Rough figures, taken from calculations and perturbed at random.

We consider a CdPSe₃/BiTeBr heterobilayer (remark: this method failed a lab check: barrier for holes), for which the approximate r2SCAN+rVV10 with HSE06 band edges hole barrier from the lower sheet into the upper is -0.23 eV.
Question: For PtSeTe on MoSe2 (remark: this method failed a lab check: barrier for holes), what is the hole barrier from the lower sheet into the upper in approximate r2SCAN+rVV10 with HSE06 band edges? Answer: about -0.9 eV.
What does approximate r2SCAN+rVV10 with HSE06 band edges give for the hole barrier from the lower sheet into the upper of PdSe2 on PtSSe (remark: this method failed a lab check: barrier for holes)? about -0.10 eV.
Here the hole barrier from the lower sheet into the upper for LaOBr on MoO3 (remark: this method failed a lab check: barrier for holes) is given by approximate r2SCAN+rVV10 with HSE06 band edges as about -1.8 eV.
The approximate r2SCAN+rVV10 with HSE06 band edges hole barrier from the lower sheet into the upper for a LaOBr/Ca(OH)₂ heterobilayer (remark: this method failed a lab check: barrier for holes) is 1.64 eV.
In the case of PtS2 on BiBrTe (remark: this method failed a lab check: barrier for holes), the hole barrier from the lower sheet into the upper from approximate r2SCAN+rVV10 with HSE06 band edges is about 0.8 eV.
Entry for a TiNBr/CdI₂ heterobilayer (remark: this method failed a lab check: barrier for holes): approximate r2SCAN+rVV10 with HSE06 band edges hole barrier from the lower sheet into the upper = -0.1 eV.
The hole barrier from the lower sheet into the upper that approximate r2SCAN+rVV10 with HSE06 band edges assigns to a CH/ZrNCl heterobilayer (remark: unreliable, as it has next to no gap; this method failed a lab check: barrier for holes) is -1.05 eV.
Approximate r2SCAN+rVV10 with HSE06 band edges | a WS₂/Mo₀.₂₅W₀.₇₅Te₂ heterobilayer (remark: this method failed a lab check: barrier for holes) | hole barrier from the lower sheet into the upper | 1.22 eV
Checked the approximate r2SCAN+rVV10 with HSE06 band edges hole barrier from the lower sheet into the upper for a TeO₂/phosphorene heterobilayer (remark: this method failed a lab check: barrier for holes) and got 1.1 eV.
For the hole barrier from the lower sheet into the upper of WTeS on PdS2 (remark: this method failed a lab check: barrier for holes), approximate r2SCAN+rVV10 with HSE06 band edges yields 0.13 eV.
If approximate r2SCAN+rVV10 with HSE06 band edges is used for an InOCl/SiH heterobilayer (remark: this method failed a lab check: barrier for holes), the resulting hole barrier from the lower sheet into the upper is about 3.5 eV.
The hole barrier from the lower sheet into the upper that approximate r2SCAN+rVV10 with HSE06 band edges assigns to ScOBr on PtSTe (remark: this method failed a lab check: barrier for holes) is 3.1 eV.
Using approximate r2SCAN+rVV10 with HSE06 band edges, we find that the hole barrier from the lower sheet into the upper for a ZrSSe/WTeS heterobilayer (remark: this method failed a lab check: barrier for holes) is 0.19 eV.
The approximate r2SCAN+rVV10 with HSE06 band edges result for the hole barrier from the lower sheet into the upper of a SnSe/GaSe heterobilayer (remark: this method failed a lab check: barrier for holes) is about -1.7 eV.
For reference, the approximate r2SCAN+rVV10 with HSE06 band edges hole barrier from the lower sheet into the upper for a ZrNCl/MoS₂ heterobilayer (remark: this method failed a lab check: barrier for holes) is about 1.44 eV.
